ML estimates for materials that may not exist (not simulated directly):

Compound & Symmetry & Case & Functional & Remark & Result \\
\hline
(102) In$_2$VTi surface & P4/mmm, No. 123 & - & ML-r²SCAN & - & E$_{ads}$(F) from r2SCAN -2.1 eV \\
O$_4$LaP$_2$ & I-42d, No. 122 & - & ML-HSE06 & - & estimated band gap E$_g$ 0.5 eV \\
Rh impurity in Ru at T = 600 K & - & - & ML-r²SCAN & - & GB segregation free energy -0.2 eV \\
BaTa2O6 & Pmma & (001) surface, from the bulk band edges & ML-r²SCAN & - & valence band maximum below the vacuum level 6.6 eV \\
ZrRuSi on Ge(110) & - & - & ML-r²SCAN & - & specific interfacial energy 0.9 J m⁻² \\
TiTlKO$_3$ & Pbcm, No. 57 & K monovacancy & ML-HSE06 & further charges may be stable & trap level E$_t$ − E$_v$ (0/−) 0.5 eV \\
a-Si$_{0.59}$Y$_{0.3}$Ta$_{0.11}$O$_{1.27}$N$_{0.42}$ & - & - & ML-r²SCAN & a learned potential made the glass & estimated E$_{gap}$ (incl. tail states) 3.2 eV \\
(1-10) Rh$_4$Pt$_8$Mg$_3$Y$_{15}$ surface & P-1, No. 2 & - & ML-BEEF-vdW, on RPBE's structures & - & E$_{ads}$(S) from BEEF-vdW -3.0 eV \\
Pnma Ir3Si4(100) on Ibam Ba2ZnSb2(010) & - & - & ML-r2SCAN+rVV10 with HSE06 band edges & this method failed a lab check & Schottky barrier Φ$_n$ 0.2 eV \\
Pt(111) deposited on V-terminated 211 MAX-type V$_2$AlC(0001) & - & - & ML-r2SCAN+rVV10 & this method failed a lab check & work of separation W$_{sep}$ 6.1 J m⁻² \\
AgTc$_3$P$_4$ & Pmm2, No. 25 & - & ML-LDA & - & formation energy from the elements -0.5 eV atom⁻¹ \\
Ca4Cu3In & Pmm2 & - & ML-r²SCAN & - & estimated band gap E$_g$ 0.0 eV \\
AgCrO4 & P4/n & - & ML-r2SCAN, quasi-harmonic to first order & - & r2SCAN-calculated average linear thermal expansivity at T = 300 K 18 10⁻⁶/K \\
Tl & Im-3m & dilute Rh solute & ML-r²SCAN & - & heat of solution ΔH$_{sol}$ from the pure element 0.8 eV \\
4H-SiC–a-TaO$_{1.82}$N$_{0.45}$ interface & - & - & ML-r2SCAN with hybrid band edges & a learned potential made the glass; this method failed a lab check & CBM of Ta$_1$O$_{1.82}$N$_{0.45}$ relative to 4H-SiC -0.1 eV \\
largely disordered Be$_3$Ni on top of a-ZrO$_2$, with 2 interfacial O atoms per nm² & - & - & ML-r²SCAN & a learned potential made the glass; this method failed a lab check & effective gate work function φ$_m$,eff 3.7 eV \\
cryolite-type sodium hexafluoroscandate & - & point defect $\mathrm{S_{F}}$ & ML-r2SCAN with HSE06 band edges & further charges may be stable & trap level E$_t$ − E$_v$ (0/−) 5.0 eV \\
Ir$_6$RhBi & P4/mmm, No. 123 & - & ML-r²SCAN & - & intraband plasma frequency 4.9 eV \\
Sc28Tl7PbN24 & C2 & - & ML-r²SCAN & - & bulk resistivity at room temperature 33 uOhm cm \\
InCrTaO7 & Cc & - & ML-r2SCAN+rVV10 & - & modulus of elasticity in shear 33 GPa \\
Cs3BSe3O12 & P21/c & - & ML-r²SCAN & - & estimated band gap E$_g$ 4.4 eV \\
a-Si$_{0.48}$Al$_{0.24}$In$_{0.2}$B$_{0.08}$O$_{0.78}$N$_{0.64}$ & - & - & ML-r2SCAN+rVV10 & a learned potential made the glass & mass density 3.7 g/cm3 \\
IrDyCs$_2$H$_6$ & Fm-3m, No. 225 & - & ML-r²SCAN & - & effective mass (holes) 2.7 m_0 \\
β-Co(110)/trigonal ZrSe$_2$(0001) contact & - & - & ML-r2SCAN+rVV10 with HSE06 band edges & this method failed a lab check & Schottky barrier Φ$_n$ 0.2 eV \\
CrBaAs$_2$O$_7$ & P-1, No. 2 & - & ML-HSE06 & - & high-frequency dielectric constant 3.1 \\
V3O6(O2) & P21/c & - & ML-r²SCAN & - & modulus of elasticity in shear 27 GPa \\
CrC$_{12}$ & Fm-3m, No. 225 & - & ML-r²SCAN & - & modulus of elasticity in shear 214 GPa \\
CoSr$_5$O$_6$ & C2/m, No. 12 & - & ML-r2SCAN+U & - & formation energy from the elements -2.7 eV atom⁻¹ \\
Na2ZnSiSe4 & P21 & - & ML-GW (G₀W₀@r2SCAN) & - & estimated band gap E$_g$ 4.1 eV \\
SnAu$_2$ZnS$_4$ & C2/m, No. 12 & - & ML-r²SCAN & - & formation energy from the elements -0.4 eV atom⁻¹ \\
SnPdBaS$_4$ & I4/mcm, No. 140 & - & ML-r²SCAN & - & high-frequency dielectric constant 5.5 \\
TiN(001) deposited on Pb-terminated tetragonal perovskite-type PbTiO$_3$(100) & - & - & ML-r2SCAN+rVV10 with HSE06 band edges & - & Schottky barrier Φ$_n$ 0.5 eV \\